{"formula": "ZnV2O6", "sg": "Pmn21", "xc": "ML-hybrid DFT (HSE06)", "predicted minimum direct band gap [eV]": 3.53}
{"formula": "Na2Ga3Sb3", "sg": "Pnma", "xc": "ML-hybrid DFT (HSE06)", "predicted minimum direct band gap [eV]": 0.80}
{"formula": "InLiO8Rh4", "sg": "F-43m, no. 216", "xc": "ML-DFT (r2SCAN)", "predicted minimum direct band gap [eV]": 1.04}
{"formula": "Rb7SSi8", "sg": "Pa-3, no. 205", "xc": "ML-hybrid DFT (HSE06)", "predicted minimum direct band gap [eV]": 2.10}
{"formula": "CsRhSSe", "sg": "R3m, no. 160", "xc": "ML-hybrid DFT (HSE06)", "predicted minimum direct band gap [eV]": 2.16}
{"formula": "AlLi4NbO6", "sg": "C2, no. 5", "xc": "ML-DFT (r2SCAN)", "predicted minimum direct band gap [eV]": 4.30}
{"formula": "CaZrF6", "sg": "I4/mmm", "xc": "ML-hybrid DFT (HSE06)", "predicted minimum direct band gap [eV]": 8.92}
{"formula": "Al2ZnMo2O8", "sg": "P21/c", "xc": "ML-hybrid DFT (HSE06)", "predicted minimum direct band gap [eV]": 1.80}
{"formula": "Al4In2Si3Te12", "sg": "Cc", "xc": "ML-r2SCAN+rVV10", "predicted minimum direct band gap [eV]": 1.48}
{"formula": "Cd2NiS5Zn2", "sg": "I-4m2, no. 119", "xc": "ML-hybrid DFT (HSE06)", "predicted minimum direct band gap [eV]": 2.28}
{"formula": "TlPN2", "sg": "I-42d", "xc": "ML-DFT (r2SCAN)", "predicted minimum direct band gap [eV]": 2.30}
{"formula": "As2Br3Cd9I6Sb", "sg": "Pm, no. 6", "xc": "ML-r2SCAN+rVV10", "predicted minimum direct band gap [eV]": 1.38}